# Machine-learning estimates for possibly hypothetical materials (not simulated directly)

With ML-r²SCAN, we obtain for RuSn₄CuEr₂ (space group #38) a resistivity ρ at 300 K of 37 μΩ-cm.

With ML-r²SCAN+U and HSE06, we obtain for Ba7MnFe6F34 (space group C2/m) a low-frequency dielectric constant of 10.

With ML-r²SCAN+rVV10, we obtain for a Ti₂AlSe₄(111) slab (space group #6) a surface energy of 0.6 J/m².

With ML-HSE06, we obtain for an O vacancy defect (Vac_O) in LaOF (lanthanum oxide fluoride) (space group #14) (remark: further charges may be stable) a (1-/0) thermodynamic transition level above the valence band edge of 5.6 eV.

With ML-r²SCAN, we obtain for NpV₄O₅ (space group #8) (T = 300 K) a κ_L (isotopically pure) of 12 W m-1 K-1.

With ML-r²SCAN, we obtain for tantalum in nickel at 700 K a Gibbs free energy of grain boundary segregation of -0.5 eV.

With ML-r²SCAN+rVV10 with HSE06 band edges, we obtain for Fm3̄m Au(100)/I4̄2d AgAlTe₂(110) (remark: this method failed a lab check) a Φ_Bn of 1.2 eV.

Calculations on Cu₂MgCa₅TeO₁₀ (space group #15) with ML-HSE06 yield an ε_inf of 3.8.

With ML-PBEsol, we obtain for MnSm₂Ge₄ (space group #38) a compression modulus of 90 GPa.

With ML-r²SCAN, we obtain for BiYMg₂ (space group #160) a G-modulus of 21 GPa.

Calculations on Sr₆TbAs₂Ir₃O₁₀ (space group #14) with ML-r²SCAN+rVV10 (remark: 4f levels left out) yield an estimated energy gap of 0.0 eV.

Calculations on Sr₂GeF₈ (space group #12) with ML-HSE06 yield an estimated energy gap of 7.9 eV.

Calculations on a full-Heusler GaHfPd₂(100) slab with ML-r²SCAN yield a surface energy of 1.9 J/m².

Calculations on a (101̄0)-oriented surface of NdScO₃ (neodymium scandium oxide) (space group #194) (from the bulk band edges) with ML-HSE06 (remark: 4f levels left out) yield an IP of 6.1 eV.

Calculations on the (0001) surface of CuSn (space group P-3m1) with ML-RPBE yield a Cl adsorption energy (RPBE) of -0.4 eV.

With ML-r²SCAN, we obtain for amorphous Mg₀.₃₇Si₀.₃₁Sr₀.₁₈Ta₀.₁₄O₁.₅₂ (remark: a learned potential made the glass) an estimated E_g including tail states of 4.2 eV.

Calculations on the R3̄m Ba₂NF(0001)/Pnma Ca₂GeO₄(100) interface with ML-r²SCAN+rVV10 (remark: this method failed a lab check) yield a W_sep of 0.9 J/m².

With an ML model of the study of adsorption in HSE06 (starting from r²SCAN's structures), we obtain for the (110) surface of YSi5 (space group I4/mmm) an adsorption energy E_ads of S at the HSE06 level of -1.6 eV.

With ML-r²SCAN, we obtain for OsV₈Nb₃ (space group #160) a heat of formation of -0.1 eV per atom.

With ML-r²SCAN, we obtain for PbSr₂O₂F (space group #166) (remark: without LO-TO splitting) a highest-frequency Γ mode without LO–TO splitting of 459 cm^-1.

With ML-r²SCAN, we obtain for Ir₅Zn₆Mg₄K₅O₂₀ (space group #164) an estimated energy gap of 1.5 eV.

Calculations on Ir₃Co₁₄Fe₁₂Mn₇ (space group #157) with ML-r²SCAN yield a ħω_p of 3.9 eV.

Calculations on an isolated Pd impurity in Sn (elemental tin) (space group #141) with ML-r²SCAN yield an enthalpy of dissolution of the solute from its elemental form of -0.5 eV.

With ML-r²SCAN+rVV10, we obtain for the (101) surface of FeBAsP (space group P42/mcm) a surface energy of 1.0 J/m².